According to ML-r2SCAN+rVV10 with HSE06 band edges, NaF(100) on a LuNbO₄(110) substrate has an E_v(NaF) - E_v(LuNbO₄) of -2.73 eV.

According to ML-r2SCAN+rVV10 with HSE06 band edges, Sr₂Si(001) on a Ca₃Ti₂O₇(100) substrate, fit 2 has an E_v(Sr₂Si) - E_v(Ca₃Ti₂O₇) of 3.53 eV.

At the ML-r2SCAN+rVV10 with HSE06 band edges level, Pm-3m BaZrO3(110) on P21/m HfSe3(10-1), fit 4 shows an E_v(BaZrO₃) - E_v(HfSe₃) of -2.83 eV.

At the ML-r2SCAN+rVV10 with HSE06 band edges level, Pm-3m K3AuO(110) on F-43m TiNiSn(110) shows an E_v(K₃AuO) - E_v(TiNiSn) of -0.87 eV.

At the ML-r2SCAN+rVV10 with HSE06 band edges level, KMgF₃(110) on a ZnSnO₃(112̄0) substrate shows an E_v(KMgF₃) - E_v(ZnSnO₃) of -2.64 eV.

At the ML-r2SCAN+rVV10 with HSE06 band edges level, BaO(100) on a Rb₂Se(110) substrate, fit 2 shows an E_v(BaO) - E_v(Rb₂Se) of -0.28 eV.

At the ML-r2SCAN+rVV10 with HSE06 band edges level, Pb₂O₃(100) on a GaAs(110) substrate shows an E_v(Pb₂O₃) - E_v(GaAs) of -1.20 eV.

According to ML-r2SCAN+rVV10 with HSE06 band edges, R-3m Bi2Se3(0001) on Fd-3m Si(110), fit 2 has an E_v(Bi₂Se₃) - E_v(Si) of -0.11 eV.

According to ML-r2SCAN+rVV10 with HSE06 band edges, SnS₂(0001) on a CuInS₂(101) substrate, fit 2 has an E_v(SnS₂) - E_v(CuInS₂) of -1.32 eV.

According to ML-r2SCAN+rVV10 with HSE06 band edges, R-3m SrNiF6(11-20) on P42/mnm SnO2(110) has an E_v(SrNiF₆) - E_v(SnO₂) of -1.96 eV.

According to ML-r2SCAN+rVV10 with HSE06 band edges, Pnma Li3PO4(101) on Fd-3m Si(100), fit 2 has an E_v(Li₃PO₄) - E_v(Si) of -4.31 eV.

According to ML-r2SCAN+rVV10 with HSE06 band edges, ZnSiAs₂(110) on a Ca₃SiO(100) substrate has an E_v(ZnSiAs₂) - E_v(Ca₃SiO) of -0.75 eV.